Machine-learning estimates, not calculations

At the ML-r2SCAN+rVV10 level, the tetragonal TiSb2(110)/cubic FeNi3(111) interface shows a separation work of 2.98 J m⁻².

According to ML-r2SCAN+rVV10, Im-3m W(100) on I4/mmm K2MgH4(001) (remark: this method failed a lab check: work of separation) has a separation work of 0.81 J m⁻².

According to ML-r2SCAN+rVV10, the α-W(111)/cubic Na2S(111) interface (remark: this method failed a lab check: work of separation) has a separation work of 1.59 J m⁻².

At the ML-r2SCAN+rVV10 level, the B2 ThTe(100)/cubic TmMg(100) interface shows a separation work of 2.78 J m⁻².

At the ML-r2SCAN+rVV10 level, the cubic GaP(100)/tetragonal AgAuF4(100) interface shows a separation work of 2.7 J m⁻².

According to ML-r2SCAN+rVV10, the hexagonal WC(10-10)/tetragonal Hf2Ge(101) interface has a separation work of 3.83 J m⁻².

According to ML-r2SCAN+rVV10, the ε-ZnO2H2(001)/trigonal MgI2(0001) interface has a separation work of 0.2 J m⁻².

At the ML-r2SCAN+rVV10 level, the L21 Co2MnSn(111)/orthorhombic Ni2Si(101) interface shows a separation work of 4.44 J m⁻².

At the ML-r2SCAN+rVV10 level, the orthorhombic Ag2BaSnSe4(010)/monoclinic Bi2O3(10-1) interface shows a separation work of 0.49 J m⁻².

According to ML-r2SCAN+rVV10, P-3m1 Sb2Te(0001) on Pbcn V2C(010) has a separation work of 2.12 J m⁻².

According to ML-r2SCAN+rVV10, P4/mmm PdHg(101) on Pc Ag2ZnSiS4(010) (remark: this method failed a lab check: work of separation) has a separation work of 0.82 J m⁻².

At the ML-r2SCAN+rVV10 level, the cubic MgRh2O4(110)/rhombohedral KDyS2(10-14) interface shows a separation work of 1.64 J m⁻².

According to ML-r2SCAN+rVV10, the hexagonal Tm(0001)/tetragonal CuInS2(101) interface (remark: this method failed a lab check: work of separation) has a separation work of 2.94 J m⁻².

According to ML-r2SCAN+rVV10, the cubic LaH2(111)/orthorhombic BaZnF4(010) interface (remark: this method failed a lab check: work of separation) has a separation work of 0.63 J m⁻².

At the ML-r2SCAN+rVV10 level, the cubic ZrRu(100)/cubic ZrC(100) interface shows a separation work of 4.66 J m⁻².

According to ML-r2SCAN+rVV10, the tetragonal NbRu(110)/tetragonal K2PdCl4(111) interface (remark: this method failed a lab check: work of separation) has a separation work of 1.92 J m⁻².

At the ML-r2SCAN+rVV10 level, the rhombohedral Sb(01-15)/hexagonal Ru(10-11) interface shows a separation work of 2.83 J m⁻².

According to ML-r2SCAN+rVV10, the orthorhombic InBr(010)/rhombohedral Sb2Te3(0001) interface has a separation work of 0.32 J m⁻².

At the ML-r2SCAN+rVV10 level, the tetragonal ZrS(001)/tetragonal WSi2(001) interface shows a separation work of 1.58 J m⁻².

According to ML-r2SCAN+rVV10, the CsCl-type YbPd(111)/cubic YSe(100) interface has a separation work of 1.84 J m⁻².

At the ML-r2SCAN+rVV10 level, the anti-ThCr2Si2-type Gd2BiO2(103)/orthorhombic Fe3Al2Si4(001) interface shows a separation work of 1.87 J m⁻².

According to ML-r2SCAN+rVV10, the full-Heusler Co2FeAl(111)/hexagonal Ti(0001) interface has a separation work of 5.33 J m⁻².

According to ML-r2SCAN+rVV10, the tetragonal FeNi(101)/inverse perovskite Ti3InN(111) interface has a separation work of 4 J m⁻².

At the ML-r2SCAN+rVV10 level, the face-centered cubic Ag(100)/antiperovskite Ti3AlC(111) interface shows a separation work of 2.84 J m⁻².